Machine-learning estimates, not calculations

Within ML-r²SCAN+rVV10, TmMg(110) grown on Sc₂S₃(001) (remark: this method failed a lab check: work of separation) is found to have an ideal work of separation of 1.88 J m-2.
α-cristobalite-structured SiO₂(001) with a Zr(0001) overlayer was studied in ML-r²SCAN+rVV10 (remark: this method failed a lab check: a work of adhesion's change between two substrates), where its ideal work of separation equals 3.17 J m-2.
LaSe(100) grown on Ti₄O₅(100) was studied in ML-r²SCAN+rVV10, where its ideal work of separation equals 1.34 J m-2.
InN(101̄0) grown on Gd₃GaO₆(110) was studied in ML-r²SCAN+rVV10, where its ideal work of separation equals 1.6 J m-2.
InP(110) grown on Y₃Al₅O₁₂(110) was studied in ML-r²SCAN+rVV10, where its ideal work of separation equals 1.2 J m-2.
Ca₃VN₃(001) grown on CuAlSe₂(110) was studied in ML-r²SCAN+rVV10, where its ideal work of separation equals 1.17 J m-2.
Within ML-r²SCAN+rVV10, hexagonal NbN(101̄0) grown on HoTl(110) is found to have an ideal work of separation of 2.46 J m-2.
Fe₃Si(110) grown on ZnGeN₂(100) was studied in ML-r²SCAN+rVV10 (remark: this method failed a lab check: work of separation), where its ideal work of separation equals 2.33 J m-2.
TiAl₃(001) grown on ScPt₃(100) was studied in ML-r²SCAN+rVV10, where its ideal work of separation equals 5.93 J m-2.
Within ML-r²SCAN+rVV10, Ni(001) on NaTaO3(001) (orthorhombic perovskite structure) (remark: this method failed a lab check: a work of adhesion's change between two substrates) is found to have an ideal work of separation of 1.37 J m-2.
TmAu(110) grown on Co₂MnGa(111) was studied in ML-r²SCAN+rVV10, where its ideal work of separation equals 3.42 J m-2.
PtSn(101̄0) grown on Cu₂HgGeS₄(001) was studied in ML-r²SCAN+rVV10 (remark: this method failed a lab check: work of separation), where its ideal work of separation equals 0.9 J m-2.
YSb(100) grown on SiC(110) (F4̄3m) was studied in ML-r²SCAN+rVV10 (remark: this method failed a lab check: work of separation), where its ideal work of separation equals 1.94 J m-2.
Ti₆O(101̄0) grown on CrB(021) was studied in ML-r²SCAN+rVV10, where its ideal work of separation equals 6.27 J m-2.
Within ML-r²SCAN+rVV10, Pmmn Cu3Sn(100) on Cmcm Ta3N5(001) (remark: this method failed a lab check: work of separation) is found to have an ideal work of separation of 1.3 J m-2.
Within ML-r²SCAN+rVV10, R-3m PtCoO2(0001) on P63mc ZnS(10-10) [4H polytype] (remark: this method failed a lab check: work of separation) is found to have an ideal work of separation of 2.58 J m-2.